Properties predicted by machine learning for real and hypothetical materials (not first-principles results).

Formula; Space group; Method; Double refraction
Tm4Be3O9; P21/c; ML-r²SCAN0, of the electrons alone, at long wavelengths; 0.03
Sr4CaMnO6 (strontium calcium manganese oxide); #162; ML-HSE06, on the structure from r²SCAN+U, of the electrons alone, at long wavelengths; 0.01
potassium zinc chloride; #11; ML-HSE06; 0.02
Na4La3Al4H4N7; P4/mmm; ML-HSE06; 0.12
CaLaAlHfO6; P21; ML-HSE06; 0.03
BeCdTeS; #24; ML-r²SCAN and r²SCAN+rVV10; 0.07
NaMnTiO4 (sodium manganese titanium oxide); #95; ML-HSE06, on the structure from r²SCAN, of the electrons alone, at long wavelengths; 0.21
CuInO5As; #15; ML-r²SCAN+U and HSE06; 0.11
Mg2BeCdS4 (magnesium beryllium cadmium sulfide); #49; ML-HSE06; 0.05
Pr4NO3Br3; #186; ML-r2SCAN; 0.05
Ag2ScBiO4 (silver scandium bismuth oxide); #164; ML-HSE06; 0.11
Ba3ZrSe5 (barium zirconium selenide); #123; ML-r²SCAN, of the electrons alone, at long wavelengths; 0.11
Cu3Cd6P12I7; #8; ML-r²SCAN and r²SCAN+rVV10; 0.13
YbI3O9; #14; ML-HSE06; 0.09
LiMn2FeO4 (lithium manganese iron oxide); #121; ML-r²SCAN+U and HSE06; 0.02
HfSnO4 (hafnium tin oxide); #109; ML-r²SCAN, of the electrons alone, at long wavelengths; 0.10
Hg2Be2Rb2CsFrAs4; #8; ML-r²SCAN and r²SCAN+rVV10; 0.72
LuNbO4; P2/c; ML-HSE06; 0.10
Nd2MgPtO6 (neodymium magnesium platinum oxide); #14; ML-PBE0, of the electrons alone, at long wavelengths; 0.04
PbCdAl6La4SrO19; #143; ML-HSE06; 0.01
FeVTaO6; P-31c; ML-HSE06; 0.20
sodium triborate; #33; ML-r²SCANh, of the electrons alone, at long wavelengths; 0.05
Co2MnTeO8; #65; ML-HSE06; 0.52
RbDyCdSe3 (rubidium dysprosium cadmium selenide); #63; ML-r²SCAN and r²SCAN+rVV10; 0.33
Sn8NaRb4TeBr3Cl16; #1; ML-HSEsol, of the electrons alone, at long wavelengths; 0.24
SnNi3VTi2ScO11; #2; ML-r²SCAN+U and HSE06; 0.11
BaAgBr3 (barium silver bromide); #12; ML-HSE06; 0.07
Y2Mg2O5 (yttrium magnesium oxide); #166; ML-r2SCAN; 0.06
AlInB2Sb4; P1; ML-HSEsol, of the electrons alone, at long wavelengths; 0.12
ErTaO4; P2/c; ML-HSE06, of the electrons alone, at long wavelengths; 0.08
Na3CaFe2(PO4)3; R-3c; ML-HSE06; 0.01
Cs8Ga27Sb19 (cesium gallium antimonide); #146; ML-r²SCAN, of the electrons alone, at long wavelengths; 0.09